PaSc4Te3 (space group I4/mmm, no. 139) was studied in ML-r2SCAN+rVV10, where its intensity reflection coefficient at 650 nm equals 45.7 %.

Within ML-DFT-r2SCAN, Mo2B2O9 (space group Pm, no. 6) is found to have a highest transverse thin-film piezoelectric coefficient e_31,f of 0.44 C m⁻².

Sn3Ga2Sr (space group Pmn21, no. 31) was studied in ML-DFT-r2SCAN, where its widest gap in the phonon density of states equals 5 cm-1.

PbMg3BaN4 (space group I-42m, no. 121) was studied in ML-r2SCAN shifted to the HSE06 gap, where its n(0) equals 2.54.

Within ML-DFT-r2SCAN, WCuSr2O6(1 0 5) surface (space group I4/mmm, no. 139) (from the bulk band edges) is found to have an electron affinity of 4.43 eV.

Within ML-r2SCAN, against HSE06's band edges, P(Ti) in Ti2Sr3O7 (space group I4/mmm, no. 139) is found to have a deepest defect level measured from the nearest band edge of 0.388 eV.

Within ML-r2SCAN+rVV10, Pt2SnTa4Eu4S13 (space group R3m, no. 160) is found to have an estimated E_gap with SO coupling of 0.03 eV.

ULi2Rb2S4 (space group C2/m, no. 12) was studied in ML-r2SCAN+rVV10 shifted to the HSE06 gap, where its direct-transition absorption onset at α = 10 × 10⁴ cm⁻¹ equals 3.95 eV.

Within ML-r2SCAN+U+rVV10 shifted to the HSE06 gap, MoRb3Cl7 (space group P4/mbm, no. 127) is found to have an estimated onset energy in excess of the band gap E_g of 0.502 eV.

Within ML-r2SCAN with HSE06 band edges, N(O) in Ca3B2O6 (space group R-3c, no. 167) (under the most favorable growth conditions for the defect) (remark: further charges may be stable) is found to have an E_form at the VBM (q = -1) of 5.19 eV.

Within ML-DFT-r2SCAN, BaCa2(SiO3)2F2 (space group Cmcm) is found to have a vib. free energy (50 K) of 73.6 meV atom⁻¹.

Fm-3m Ag(100) on Pnma NdRhO3(001) was studied in ML-r2SCAN+rVV10 with HSE06 band edges (remark: this method failed a lab check; 4f levels left out), where its p-type Schottky barrier equals 1.21 eV.